R-3m PtCoO2(0001) on Im-3m V(110) was studied in ML-r2SCAN+rVV10 (remark: this method failed a lab check), where its ideal work of separation equals 6.96 J/m2.

Hf (10-10) grown on CuGaO2 (01-12) was studied in ML-r2SCAN+rVV10 (remark: this method failed a lab check), where its ideal work of separation equals 3.17 J/m2.

Within ML-r2SCAN+rVV10, P4/mmm SrNb4O6(001) on I4/mmm Ba3In2O6(001) (remark: this method failed a lab check) is found to have an ideal work of separation of 1.97 J/m2.

VB (010) grown on Ta (111), lattice match 2 was studied in ML-r2SCAN+rVV10 (remark: this method failed a lab check), where its ideal work of separation equals 5.29 J/m2.

tetragonal MoO2 (100) grown on NaCl (110) was studied in ML-r2SCAN+rVV10 (remark: this method failed a lab check), where its ideal work of separation equals 0.41 J/m2.

CuAlS2 (110) grown on HfO2 (010) [Pbca], lattice match 2 was studied in ML-r2SCAN+rVV10 (remark: this method failed a lab check), where its ideal work of separation equals 1.67 J/m2.

ErNiSb (110) grown on SiC (110) [F-43m] was studied in ML-r2SCAN+rVV10 (remark: this method failed a lab check), where its ideal work of separation equals 2.60 J/m2.

KPrTe2 (10-14) grown on GaAs (110) was studied in ML-r2SCAN+rVV10 (remark: this method failed a lab check), where its ideal work of separation equals 0.39 J/m2.

TaSi2 (10-10) grown on BaMoO3 (100) was studied in ML-r2SCAN+rVV10 (remark: this method failed a lab check), where its ideal work of separation equals 2.73 J/m2.

Cu (100) grown on HgI2 (001) was studied in ML-r2SCAN+rVV10 (remark: this method failed a lab check), where its ideal work of separation equals 0.84 J/m2.

PtTe2 (0001) grown on CaS (100) was studied in ML-r2SCAN+rVV10 (remark: this method failed a lab check), where its ideal work of separation equals 0.36 J/m2.

Fm-3m YP(100) on Cmce KO(111) was studied in ML-r2SCAN+rVV10 (remark: this method failed a lab check), where its ideal work of separation equals 0.35 J/m2.

Within ML-r2SCAN+rVV10, Pna21 ZnGeN2(010) on Fmmm Rb2P3(011) (remark: this method failed a lab check) is found to have an ideal work of separation of 0.70 J/m2.

RuAl (100) grown on Si (111) was studied in ML-r2SCAN+rVV10 (remark: this method failed a lab check), where its ideal work of separation equals 5.42 J/m2.

ZnTe (110) grown on 4H SiC (11-20) was studied in ML-r2SCAN+rVV10 (remark: this method failed a lab check), where its ideal work of separation equals 1.01 J/m2.

Within ML-r2SCAN+rVV10, Ba3Nb2O8 (01-12) grown on Li2AgSb (110) (remark: this method failed a lab check) is found to have an ideal work of separation of 0.89 J/m2.

Within ML-r2SCAN+rVV10, P63/mmc Mg(10-10) on I-4 Cu2ZnSnS4(100) (remark: this method failed a lab check) is found to have an ideal work of separation of 1.76 J/m2.

Within ML-r2SCAN+rVV10, MoP (0001) grown on LaYO3 (110) (remark: this method failed a lab check) is found to have an ideal work of separation of 1.83 J/m2.

MgPSe3 (0001) grown on TlSbTe2 (0001) was studied in ML-r2SCAN+rVV10 (remark: this method failed a lab check), where its ideal work of separation equals 0.21 J/m2.

P63/mmc SrIn2P2(0001) on I-42d ZnSiAs2(101) was studied in ML-r2SCAN+rVV10 (remark: this method failed a lab check), where its ideal work of separation equals 1.29 J/m2.

Within ML-r2SCAN+rVV10, P4132 Mo3Al2C(100) on Pbcm TlF(100) (remark: this method failed a lab check) is found to have an ideal work of separation of 0.94 J/m2.

cubic NbN (100) grown on SnO2 (101) was studied in ML-r2SCAN+rVV10 (remark: this method failed a lab check), where its ideal work of separation equals 2.90 J/m2.

C2/m Ga2O3(100) on R3c LiNbO3(11-20) was studied in ML-r2SCAN+rVV10 (remark: this method failed a lab check), where its ideal work of separation equals 1.52 J/m2.

Within ML-r2SCAN+rVV10, RuB2 (001) grown on Y2Si2O7 (110) (remark: this method failed a lab check) is found to have an ideal work of separation of 1.43 J/m2.

Within ML-r2SCAN+rVV10, Zr (10-10) grown on TiSi (110), lattice match 3 (remark: this method failed a lab check) is found to have an ideal work of separation of 3.55 J/m2.

P42/ncm AuI(001) on Cmce BaSiN2(010) was studied in ML-r2SCAN+rVV10 (remark: this method failed a lab check), where its ideal work of separation equals 0.41 J/m2.

InSbS3 (001) grown on InGaAs2 (100) [zincblende (110)] was studied in ML-r2SCAN+rVV10 (remark: this method failed a lab check), where its ideal work of separation equals 0.32 J/m2.

P63/mmc Dy(10-10) on Pm-3m SrTiO3(100), fit 2 was studied in ML-r2SCAN+rVV10 (remark: this method failed a lab check), where its ideal work of separation equals 2.95 J/m2.

VB (010) grown on PtSe2 (0001) was studied in ML-r2SCAN+rVV10 (remark: this method failed a lab check), where its ideal work of separation equals 2.50 J/m2.

LaLuO3 (100) grown on SiGe (110) was studied in ML-r2SCAN+rVV10 (remark: this method failed a lab check), where its ideal work of separation equals 1.90 J/m2.

Within ML-r2SCAN+rVV10, I-42m Cu2ZnGeSe4(001) on Cmcm TiSi2(001), fit 2 (remark: this method failed a lab check) is found to have an ideal work of separation of 1.03 J/m2.

Within ML-r2SCAN+rVV10, R-3m RbHoO2(10-14) on P42/mnm TiO2(110) (remark: this method failed a lab check) is found to have an ideal work of separation of 1.01 J/m2.